Estimates, from a fitted model

Each compound, then its ML-estimated volume per atom [Å³]
LiLu(MoO$_{4}$)$_{2}$: 12.54
Na$_{2}$MgInCl$_{7}$: 24.9
Sn5As3P2O9F17: 15.46
Cs(AlH)$_{3}$: 19.26
K$_{3}$Gd(VO$_{4}$)$_{2}$: 16.47
NiWS$_{2}$O$_{8}$: 12.52
ScO$_{2}$: 10.66
ZnH$_{8}$S$_{2}$C$_{2}$Br$_{2}$O$_{4}$: 13.86
Mg$_{3}$P$_{2}$H$_{16}$O$_{16}$: 8.51
Ti$_{2}$Si$_{3}$Bi$_{4}$O$_{16}$: 13.14
Na$_{6}$CrF$_{12}$: 12.96
ZnAg$_{8}$P$_{0.1}$N$_{1.9}$O$_{10}$: 13.71
Sr$_{2}$FeTeS$_{6}$ (Fm$\bar{3}$m): 24.2
FeSi2BiO7: 12.57
Cs$_{2}$CrBr$_{4}$: 37.8
KAlPO$_{4}$(OH): 10.98
La$_{3}$Sc$_{3}$Pt: 28.5
Cs$_{2}$TeClF$_{5}$ (P2$_{1}$/c): 23.5
CaIr0.36Pt0.64O3: 11.38
Na$_{2}$Hg$_{3}$S$_{3}$O$_{10}$ (Pnma): 15.26
RbNbCr$_{2}$O$_{9}$ (Pnma): 16.30
Hg$_{3}$Sb$_{2}$(SeCl$_{4}$)$_{2}$: 27.8
La4I2O5: 21.5
Ge3Sb2Se6: 24.7